These calculated values have been blurred a little, so none is exact

Formula, Space group, Case, Functional, Remark, Result
wurtzite GaN, -, C_Ga-N_i complex, approximate HSE06, -, depth of the +2/+1 level below the CBM 1.93 eV
quartz-type GeO2, -, Hf_int in the +2 charge state, approximate r2SCAN, "The program warned of excitonic_instability at the lowest form or on the highest hop, so an electronic state may not be the lowest; At the highest saddle the closed shell isn't the lowest electronic state", migration enthalpy (along [0 0 1]) 2.79 eV
monoclinic ZrO2, -, Ge atom occupying a Zr site next to a La_Zr substitution, approximate HSE06, -, charge-neutral pair binding energy 0.59 eV
zinc-blende CdTe, -, P_Te substitutional defect immediately neighbouring the Na-on-Cd substitution, approximate HSE06, the host may rearrange around Na_Cd–P_Te(0); a lower state of Na_Cd–P_Te(0) may be missing; the host may rearrange around P_Te(+1), association energy for Na_Cd(-1) + P_Te(+1) → Na_Cd–P_Te(0) 0.94 eV
zinc-blende AlAs, -, Be_Al-C_As complex, approximate HSE06, -, transition level above valence band (-1/-2) -0.01 eV
o-HfO2, Pca21, one Al atom in place of a host Hf atom as a nearest neighbour of one Ti atom in place of a host Hf atom, approximate HSE06, the host may rearrange around Al_Hf–Ti_Hf(+1), complex binding energy for total charge +1 0.47 eV
diamond cubic Si, Fd-3m, Ga on Si's site next to interstitial Co, approximate HSE06, -, stabilization energy of the pair in Ga_Si(-1) + Co_i(+1) → Ga_Si–Co_i(0) 0.33 eV
zinc-blende ZnSe, -, N-on-Se substitution in the first coordination shell of the In_Zn substitutional defect, approximate HSE06, -, binding energy (positive if they attract) (Fermi level at the conduction band's bottom) 0.94 eV
BN, P63/mmc, "interstitial F atoms [-1], hexagonal", approximate HSE06, -, kinetic barrier to long-range diffusion (within the (0 0 1) plane) 0.67 eV
β-Ga2O3, -, nearest-neighbor pair of Zr at a Ga site and Zn substituting for Ga, approximate HSE06, -, pair binding energy at total charge +1 0.54 eV
ZrSiO4, -, "Ru in interstitial configuration with charge +1, zircon-type, unpaired electrons: 1", approximate r2SCAN, "If the spin changes on the way, to 3 unpaired electrons, the barrier in r2SCAN could be as low as 1.00 eV; If the spin changes on the way, to 3 unpaired electrons, the barrier in HSE06 could be as low as 1.02 eV", energy barrier for diffusion (excluding formation) (at least along [0 0 1]) 1.78 eV
wurtzite AlN, P63mc, Hf on Al's site next to Ti on Al's site, approximate HSE06, -, 0/-1 transition level relative to the CBM (downward) 0.46 eV
4H-SiC, P63mc, complex of titanium substituting for silicon and a missing silicon atom, approximate HSE06, Ti_Si–v_Si(0) can rearrange into a lower defect; Ti_Si–v_Si can rearrange into a lower defect; v_Si can rearrange into a lower defect, neutral-state association energy 0.14 eV
"hafnon, HfSiO4", -, interstitial Cu in charge state +1, approximate r2SCAN, -, activation energy for migration (along [0 0 1]) 0.13 eV
SiO2, P3221, "interstitial Sb atoms in charge state -1, α-quartz", approximate r2SCAN, "r2SCAN's barrier changed by +0.34 eV from the smaller supercell to the larger, so it may not be converged in the cell's size; The lowest form's or the saddle's largest moves, in the smaller cell and then in HSE06, add up to over 0.8 Å, so HSE06's value is less sure", hopping barrier for long-range diffusion (along [0 0 1]) 1.45 eV
hexagonal La2O3, -, Sr_La-V_O complex, approximate HSE06, -, E_B (neutral) 4.06 eV
diamond-cubic Ge, Fd-3m, In_Ge substitutional defect as a nearest neighbour of one S atom in place of a host Ge atom, approximate HSE06, -, binding energy (Fermi level at mid-gap) 0.82 eV
ZnTe, F-43m, "Al migration by the vacancy mechanism, zinc-blende, on Zn's site, paired with a vacancy of Zn, charge -1", approximate r2SCAN, -, migration barrier (in all three dimensions) 1.39 eV
α-Al2O3, -, chlorine atom occupying an oxygen site next to an oxygen vacancy, approximate HSE06, the host may rearrange around Cl_O–v_O(-1); the host may rearrange around Cl_O–v_O(-2); a lower state of Cl_O–v_O(-2) may be missing, -1/-2 thermodynamic level (from VBM) 7.43 eV
bixbyite Sc2O3, -, 1NN complex of N at a site normally held by O with the Si_Sc substitutional defect, approximate HSE06, N_O–Si_Sc(+6) may not be converged; the host may rearrange around N_O–Si_Sc(+6), binding energy (positive if they attract) (N_O(+4) + Si_Sc(+1) + h⁺ → N_O–Si_Sc(+6)) 1.23 eV
BAs, -, "interstitially diffusing N, q = +1, zinc-blende", approximate r2SCAN, -, migration enthalpy (in all three dimensions) 1.93 eV
wurtzite ZnO, -, S_O-V_Zn complex, approximate HSE06, S_O–v_Zn can rearrange into a lower defect, E(0/-2) − E_VBM 2.05 eV
BeO, -, "Zn_Be–V_Be pair in the -2 charge state, wurtzite", approximate r2SCAN, -, energy barrier for diffusion (excluding formation) (within the (0 0 1) plane) 2.11 eV
alpha-SnO, -, vacancy left by a missing O atom in the first coordination shell of Ga occupying one Sn site, approximate HSE06, -, ε(+1/-1) − E_V 0.58 eV
zinc-blende GaP, F-43m, missing P atom beside the Ga vacancy, approximate HSE06, v_Ga can rearrange into a lower defect; v_P can rearrange into a lower defect, "energy lowering upon pairing, v_Ga(-2) + v_P(-1) → v_Ga–v_P(-3) 1.26 eV"
Ta, -, "B_i, bcc", approximate r2SCAN, -, migration energy (in all three dimensions) 0.86 eV
TiN, -, "Au on the Ti site paired with a Ti vacancy, rock-salt", approximate r2SCAN, -, migration barrier (in all three dimensions) 3.61 eV
orthorhombic Si2N2O, -, nearest-neighbour configuration of B substituting for Si and N at a site normally held by O, approximate HSE06, -, (+1/0) level measured from the valence band maximum 0.53 eV
C, Fd-3m, single Al atom replacing C next to a single Al atom replacing C, approximate HSE06, -, binding energy (positive if they attract) (Al_C(0) + Al_C(0) → Al_C–Al_C(0)) 2.63 eV
anatase TiO2, -, N on the O sublattice directly beside Y occupying one Ti site, approximate HSE06, -, binding energy in the neutral charge state 1.48 eV
MgO, -, "0 state of Ti on Mg moving with a neighbouring V_Mg, rock-salt", approximate r2SCAN, -, migration barrier (in all three dimensions) 3.14 eV
CaF2, Fm-3m, first-neighbour pair formed by a single La atom replacing Ca and a single Ca vacancy, approximate HSE06, the host may rearrange around v_Ca(0), neutral-state association energy 7.27 eV